Estimated by a model fitted to DFT

Task: estimate the ML-r2SCAN+rVV10 result for RbSmS2 (0001) [R-3m] with a Ti2AlC (0001) [P63/mmc] overlayer (remark: this method failed a lab check: work of separation).
Answer: ideal work of separation (W_sep) 0.36 J/m2

Task: estimate the ML-r2SCAN+rVV10 result for TiSi2 (021) [Cmcm] with a Ni3Si (110) [Pm-3m] overlayer.
Answer: ideal work of separation (W_sep) 4.42 J/m2

Q: What does ML-r2SCAN+rVV10 give for ZrO2 (101) [P42/nmc] with a Ba2BiSbO6 (0001) [R-3] overlayer?
A: The ideal work of separation (W_sep) is 0.74 J/m2.

Task: estimate the ML-r2SCAN+rVV10 result for BaO2 (001) [I4/mmm] with a MgS (100) [Fm-3m] overlayer.
Answer: ideal work of separation (W_sep) 1 J/m2

Task: estimate the ML-r2SCAN+rVV10 result for Ti(0001) on K-ended KMgF3(001) (cubic perovskite structure) (remark: this method failed a lab check: a work of adhesion's change between two substrates).
Answer: separation work 0.52 J/m2

Task: estimate the ML-r2SCAN+rVV10 result for GaN (110) [F-43m] with an Y4C5 (010) [Pbam] overlayer (remark: this method failed a lab check: work of separation).
Answer: ideal work of separation (W_sep) 2.09 J/m2

Q: What does ML-r2SCAN+rVV10 give for GaAs (111)B [F-43m] with a Cs2Se3 (110) [Cmc21] overlayer?
A: The ideal work of separation (W_sep) is 0.89 J/m2.

Task: estimate the ML-r2SCAN+rVV10 result for Sr4As2O (001) [I4/mmm] with a CrB (111) [Cmcm] overlayer (remark: this method failed a lab check: work of separation).
Answer: ideal work of separation (W_sep) 1.16 J/m2

Q: What does ML-r2SCAN+rVV10 give for R-3m Bi3Se4(0001) on Cmcm ZrSi2(001)?
A: The ideal work of separation (W_sep) is 1.02 J/m2.

Q: What does ML-r2SCAN+rVV10 give for C2/m CoGe(110) on Fddd TiGe2(111)?
A: The ideal work of separation (W_sep) is 2.91 J/m2.

Task: estimate the ML-r2SCAN+rVV10 result for Sr(111) on SiO2(101) (α-cristobalite structure) (remark: this method failed a lab check: a work of adhesion's change between two substrates).
Answer: separation work 0.33 J/m2

Task: estimate the ML-r2SCAN+rVV10 result for HgCdO2 (11-1) [C2/m] with an Ag2F (10-10) [P-3m1] overlayer (remark: this method failed a lab check: work of separation).
Answer: ideal work of separation (W_sep) 0.97 J/m2

Q: What does ML-r2SCAN+rVV10 give for SiTe2 (0001) [P-3m1] with a WSi2 (101) [I4/mmm] overlayer?
A: The ideal work of separation (W_sep) is 1.16 J/m2.

Q: What does ML-r2SCAN+rVV10 give for CaCl2 (100) [Pnnm] with a NaI (100) [Fm-3m] overlayer?
A: The ideal work of separation (W_sep) is 0.17 J/m2.

Task: estimate the ML-r2SCAN+rVV10 result for Cu2ZnSnSe4 (100) [I-4] with a ZrIr3 (100) [Pm-3m] overlayer (remark: this method failed a lab check: work of separation).
Answer: ideal work of separation (W_sep) 3.12 J/m2

Q: What does ML-r2SCAN+rVV10 give for WC (10-10) [P-6m2] with a FePt (001) [P4/mmm] overlayer?
A: The ideal work of separation (W_sep) is 4.85 J/m2.

Q: What does ML-r2SCAN+rVV10 give for BaSiF6 (11-20) [R-3m] with a TbVO4 (100) [I41/amd] overlayer?
A: The ideal work of separation (W_sep) is 0.48 J/m2.

Task: estimate the ML-r2SCAN+rVV10 result for Mo (110) [Im-3m] with a CaTi2O4 (021) [Cmcm] overlayer.
Answer: ideal work of separation (W_sep) 3.66 J/m2

Task: estimate the ML-r2SCAN+rVV10 result for I41/a CaWO4(112) on P63/m Sr3GaN3(0001).
Answer: ideal work of separation (W_sep) 0.85 J/m2

Q: What does ML-r2SCAN+rVV10 give for Mo3Al2C (100) [P4132] with a WSi2 (001) [I4/mmm] overlayer?
A: The ideal work of separation (W_sep) is 4.03 J/m2.

Q: What does ML-r2SCAN+rVV10 give for La (001) bonded to HfO2 (−111) (baddeleyite structure) (remark: this method failed a lab check: a work of adhesion's change between two substrates)?
A: The separation work is 1.55 J/m2.

Task: estimate the ML-r2SCAN+rVV10 result for PtGe (101) [Pnma] with a Ti2N (111) [P42/mnm] overlayer.
Answer: ideal work of separation (W_sep) 3.77 J/m2

Q: What does ML-r2SCAN+rVV10 give for R-3m PtCoO2(01-12) on Imm2 Cu2GeTe3(010)?
A: The ideal work of separation (W_sep) is 1.28 J/m2.

Task: estimate the ML-r2SCAN+rVV10 result for R3m Sb2TeSe2(0001) on R-3 Ba2BiSbO6(0001).
Answer: ideal work of separation (W_sep) 0.27 J/m2